Estimates from a network trained on simulations for possibly hypothetical materials

formula	functional	remark	result
amorphous Mg0.6Hf0.4O1.4/GaN stack	ML-r2SCAN with hybrid band edges	a learned potential made the glass; this method failed a lab check	barrier height for electrons going from GaN to Mg0.6Hf0.4O1.4 1.58 eV
amorphous B0.5Ga0.5O0.91N0.39/GaN stack	ML-r2SCAN with hybrid band edges	a learned potential made the glass; this method failed a lab check	barrier height for electrons going from GaN to B0.5Ga0.5O0.91N0.39 2.06 eV
amorphous Er0.7Ge0.3O1.65/monolayer MoTe2 stack	ML-r2SCAN with hybrid band edges	a learned potential made the glass; this method failed a lab check; 4f levels left out	barrier height for electrons going from MoTe2 to Er0.7Ge0.3O1.65 1.94 eV
amorphous Hf0.9Nd0.1O1.95/Si stack	ML-r2SCAN with hybrid band edges	a learned potential made the glass; this method failed a lab check; 4f levels left out	barrier height for electrons going from Si to Hf0.9Nd0.1O1.95 1.58 eV
amorphous B0.9Nb0.1O1.6/GaN stack	ML-r2SCAN with hybrid band edges	a learned potential made the glass; this method failed a lab check	barrier height for electrons going from GaN to B0.9Nb0.1O1.6 2.73 eV
amorphous La0.9Ca0.1O1.45 on Si	ML-r2SCAN with hybrid band edges	a learned potential made the glass; this method failed a lab check	barrier height for electrons going from Si to La0.9Ca0.1O1.45 1.70 eV
amorphous Tm0.8Al0.2O1.5/InSb stack	ML-r2SCAN with hybrid band edges	a learned potential made the glass; this method failed a lab check; 4f levels left out	barrier height for electrons going from InSb to Tm0.8Al0.2O1.5 3.20 eV
amorphous Y0.6La0.4O1.5/monolayer MoS2 stack	ML-r2SCAN with hybrid band edges	a learned potential made the glass; this method failed a lab check	barrier height for electrons going from MoS2 to Y0.6La0.4O1.5 3.63 eV
amorphous DyO0.33N0.78/InGaSb2 stack	ML-r2SCAN with hybrid band edges	a learned potential made the glass; this method failed a lab check; 4f levels left out	barrier height for electrons going from InGaSb2 to Dy1O0.33N0.78 1.46 eV
amorphous Si0.6Sr0.4O0.97N0.42 on GaN	ML-r2SCAN with hybrid band edges	a learned potential made the glass; this method failed a lab check	barrier height for electrons going from GaN to Si0.6Sr0.4O0.97N0.42 2.35 eV
amorphous Dy0.9Zr0.1O1.55/4H-SiC stack	ML-r2SCAN with hybrid band edges	a learned potential made the glass; this method failed a lab check; 4f levels left out	barrier height for electrons going from 4H-SiC to Dy0.9Zr0.1O1.55 -0.14 eV
amorphous La0.8Si0.2O0.64N0.64 on InGaAs2	ML-r2SCAN with hybrid band edges, after melting in r2SCAN	this method failed a lab check	barrier height for electrons going from InGaAs2 to La0.8Si0.2O0.64N0.64 1.86 eV
amorphous Ti0.8B0.2O1.38N0.35/monolayer MoS2 stack	ML-r2SCAN with hybrid band edges	a learned potential made the glass; this method failed a lab check	barrier height for electrons going from MoS2 to Ti0.8B0.2O1.38N0.35 0.48 eV
amorphous Al0.8Si0.2O0.64N0.64/SiGe3 stack	ML-r2SCAN with hybrid band edges	a learned potential made the glass; this method failed a lab check	barrier height for electrons going from SiGe3 to Al0.8Si0.2O0.64N0.64 2.03 eV
amorphous AlNbO4/monolayer MoS2 stack	ML-r2SCAN with hybrid band edges	a learned potential made the glass; this method failed a lab check	barrier height for electrons going from MoS2 to AlNbO4 0.99 eV
amorphous Zr0.6Nb0.4O2.2/4H-SiC stack	ML-r2SCAN with hybrid band edges	a learned potential made the glass; this method failed a lab check	barrier height for electrons going from 4H-SiC to Zr0.6Nb0.4O2.2 -0.10 eV
amorphous Ga0.9Zn0.1O1.45/4H-SiC stack	ML-r2SCAN with hybrid band edges	a learned potential made the glass; this method failed a lab check	barrier height for electrons going from 4H-SiC to Ga0.9Zn0.1O1.45 -1.11 eV
amorphous Y0.8Si0.2O1.6/monolayer MoTe2 stack	ML-r2SCAN with hybrid band edges	a learned potential made the glass; this method failed a lab check	barrier height for electrons going from MoTe2 to Y0.8Si0.2O1.6 2.83 eV
amorphous In2Ba2O5/GaN stack	ML-r2SCAN with hybrid band edges	a learned potential made the glass; this method failed a lab check	barrier height for electrons going from GaN to In2Ba2O5 -0.19 eV
amorphous Zr0.7Al0.3N1.23 on GaN	ML-r2SCAN with hybrid band edges	a learned potential made the glass; this method failed a lab check	barrier height for electrons going from GaN to Zr0.7Al0.3N1.23 0.15 eV
amorphous In0.6Ta0.4S1.16N0.5 on GaN	ML-r2SCAN with hybrid band edges	a learned potential made the glass; this method failed a lab check	barrier height for electrons going from GaN to In0.6Ta0.4S1.16N0.5 0.35 eV
amorphous TaLuO4 on GaSb	ML-r2SCAN with hybrid band edges	a learned potential made the glass; this method failed a lab check	barrier height for electrons going from GaSb to TaLuO4 1.93 eV
amorphous Nb2Se5 on GaN	ML-r2SCAN with hybrid band edges	a learned potential made the glass; this method failed a lab check	barrier height for electrons going from GaN to Nb2Se5 0.83 eV
amorphous Mg0.8Ti0.2O0.87N0.22 on Ge	ML-r2SCAN with hybrid band edges	a learned potential made the glass; this method failed a lab check	barrier height for electrons going from Ge to Mg0.8Ti0.2O0.87N0.22 2.10 eV